These calculated values have been blurred a little, so none is exact.

This section concerns Fd-3m carbon(110) on top of P-3m1 SrZn₂P₂(0001), whose valence-band offset (C minus SrZn₂P₂) in approximate r²SCAN+rVV10 with HSE06 band edges is about -1.3 eV.
Approximate r²SCAN+rVV10 with HSE06 band edges puts the valence-band offset (ZrO₂ minus ZnO) for Fm-3m zirconia(111) on top of P6₃mc zinc oxide (10-10) at -0.07 eV.
Question: For R-3m sodium lutetium sulfide (10-14) on top of Pm-3m barium stannate (110), what is the valence-band offset (NaLuS₂ minus BaSnO₃) in approximate r²SCAN+rVV10 with HSE06 band edges? Answer: about 1.9 eV.
We consider I-42d CuInTe2(110) on C2/c SrAl4O7(001), for which the approximate r²SCAN+rVV10 with HSE06 band edges valence-band offset (CuInTe₂ minus SrAl₄O₇) is about 2.85 eV.
This section concerns Pa-3 platinum diphosphide (100) on top of Fd-3m zinc aluminate (100), whose valence-band offset (PtP₂ minus ZnAl₂O₄) in approximate r²SCAN+rVV10 with HSE06 band edges is 2.97 eV.
For F-43m aluminum antimonide (110) on top of Fd-3m silicon(110), the approximate r²SCAN+rVV10 with HSE06 band edges valence-band offset (AlSb minus Si) is about -0.1 eV.
When I-42m copper tungsten sulfide (001) on top of Fm-3m lithium fluoride (100) is treated with approximate r²SCAN+rVV10 with HSE06 band edges, the valence-band offset (Cu₂WS₄ minus LiF) is 3.57 eV.
At the approximate r²SCAN+rVV10 with HSE06 band edges level, the valence-band offset (Ba₂PbO₄ minus SiC) for I4/mmm Ba2PbO4(001) on F-43m SiC(100) is about -1.23 eV.
Modelling Cmc2₁ Zn₂PN₃(100) on top of Fm-3m hafnium oxide (110) with approximate r²SCAN+rVV10 with HSE06 band edges, one finds that the valence-band offset (Zn₂PN₃ minus HfO₂) is 0.96 eV.
Applied to F-43m aluminum phosphide (110) on top of Fm-3m scandium nitride (100), approximate r²SCAN+rVV10 with HSE06 band edges gives the valence-band offset (AlP minus ScN) as about -0.56 eV.
The approximate r²SCAN+rVV10 with HSE06 band edges valence-band offset (Cu₂ZnGeS₄ minus CdS) for I-42m copper zinc germanium sulfide (110) on top of F-43m cadmium sulfide (110) is 0.4 eV.
With the approximate r²SCAN+rVV10 with HSE06 band edges functional, the valence-band offset (CaO minus ScAlN₂) for Fm-3m CaO(100) on Pmc21 ScAlN2(010) [wurtzite (10-10)] works out to about -1.0 eV.
At the approximate r²SCAN+rVV10 with HSE06 band edges level, the valence-band offset (PbSe minus Si₃N₄) for Fm-3m lead selenide (111) on top of P31c silicon nitride (10-10) is 1.02 eV.
Approximate r²SCAN+rVV10 with HSE06 band edges | P3₁21 tellurium(10-10) on top of R-3m RbSmO₂(0001) (remark: 4f levels left out) | valence-band offset (Te minus RbSmO₂) | about 0.8 eV
The valence-band offset (SrS₂ minus CaZn₂As₂) for I4/mcm strontium disulfide (100) on top of P-3m1 CaZn₂As₂(10-11), according to approximate r²SCAN+rVV10 with HSE06 band edges, is about -1.4 eV.
